Estimated by a model fitted to DFT

gallium nitride, Nb atom occupying a Ga lattice site complexed with a H interstitial defect
functional: estimated HSE06
remark: shallow levels aren't counted
(1+/0) defect level above the top of the valence band: 2.57 eV

C in Fd-3m, In on C's site next to O on C's site
functional: ML-HSE06
association energy for neutral defects (positive means attraction): 5.68 eV

2H-tungsten disulfide, Re atom occupying a W lattice site complexed with an Y atom occupying a W lattice site
functional: ML-HSE06
association energy for (Re_W-Y_W)⁰ from Re_W¹⁺ + Y_W¹⁻ (positive means attraction): 0.63 eV

IGZO in P2/m, Mg atom occupying a Zn lattice site complexed with a Fe interstitial defect, an ordered alloy
functional: ML-HSE06
association energy for (Mg_Zn-Feᵢ)¹⁺ from Mg_Zn⁰ + Feᵢ¹⁺ (positive means attraction): 0.01 eV

gallium antimonide, Si atom occupying a Sb lattice site complexed with a Cr interstitial defect
functional: ML-predicted HSE06
remark: shallow levels aren't counted
(1+/0) defect level above the top of the valence band: 0.26 eV

ferroelectric orthorhombic hafnia, Lu atom occupying a Hf lattice site complexed with a Lu atom occupying a Hf lattice site
functional: ML-predicted HSE06
association energy for neutral defects (positive means attraction): 0.73 eV

gallium arsenide, B atom occupying a Ga lattice site complexed with a Mo atom occupying a Ga lattice site
functional: estimated HSE06
remark: shallow levels aren't counted
(2+/1+) defect level above the top of the valence band: 0.18 eV

silicon, Fe interstitial defect complexed with a Na interstitial defect
functional: ML-HSE06
remark: shallow levels aren't counted
(2+/1+) defect level above the top of the valence band: 0.33 eV

rutile tin dioxide, Ge atom occupying a Sn lattice site complexed with a N interstitial defect
functional: ML-predicted HSE06
association energy for (Ge_Sn-Nᵢ)²⁺ from Ge_Sn⁰ + Nᵢ²⁺ (positive means attraction): 0.55 eV

tetragonal STO, Hf atom occupying a Sr lattice site complexed with a La atom occupying a Sr lattice site
functional: ML-predicted HSE06
association energy for neutral defects (positive means attraction): -0.09 eV

β-Si3N4 in P63/m, Nb on Si's site next to P on Si's site
functional: estimated HSE06
association energy for (Nb_Si-P_Si)⁰ from Nb_Si¹⁻ + P_Si¹⁺ (positive means attraction): 1.32 eV

Ni in Fm-3m, O migration by the vacancy mechanism, fcc, on Ni's site, paired with a vacancy of Ni
functional: surrogate r2SCAN
migration barrier: 1.01 eV